Estimated by a model fitted to DFT

GeO2 (P42/mnm), +1 state of Br(O) diffusing via V(O), rutile
functional: estimated r2SCAN
migration enthalpy: 3.75 eV